# ML estimates for materials that may not exist (not simulated directly)

CoLa₃S₆ (space group P2/m, No. 10), neutral V_La, La-rich conditions
functional: ML-r2SCAN
formation energy: 8.00 eV

AlHg₂CuTe₄(112) slab (space group I-4, No. 82)
functional: ML-r2SCAN+rVV10
surface energy: 0.43 J/m2

Ir₅Sn₂Al₄Nb₅ (space group P2₁, No. 4)
functional: ML-PBEsol
shear modulus: 87 GPa

In2SiO5 (space group Immm), (012) surface, from the bulk band edges
functional: ML-r2SCAN
ionization potential: 7.33 eV